Surrogate-model predictions

crystal, symmetry, case, theory, remark, result
alpha-quartz SiO2, P3221, germanium at a silicon site paired with silicon at an oxygen site, estimated HSE06, shallow levels aren't counted, +2/+1 ionization level above the VBM 2.77 eV
HfO2, Pca21, N on O's site next to P on Hf's site, ML-predicted HSE06, shallow levels aren't counted, ε(+2/0) above the valence band maximum 1.92 eV
cubic BN, -, O_N-Y_B pair, surrogate HSE06, shallow levels aren't counted, ε(+1/0) above the valence band maximum 4.81 eV
rutile SnO2, -, one In atom in place of a host Sn atom and the In-on-Sn substitution side by side, ML-estimated HSE06, shallow levels aren't counted, "0/-1 level, VBM-referenced 0.92 eV"
diamond, -, boron atom occupying a carbon site next to a Cl_i interstitial, ML-predicted HSE06, shallow levels aren't counted, 0/-1 level relative to the VBM 4.29 eV
4H-SiC, -, Zn on C's site next to a vacancy of Si, ML-HSE06, shallow levels aren't counted, +1/0 thermodynamic level (from VBM) 0.58 eV
β-Si3N4, P63/m, vacancy of N next to interstitial O, surrogate HSE06, shallow levels aren't counted, ε(-1/-3) − E_V 4.81 eV
θ-Al2O3, -, Li_i interstitial beside a Li_i interstitial, ML-predicted HSE06, shallow levels aren't counted, energy of the +2/0 transition above the valence band top 5.41 eV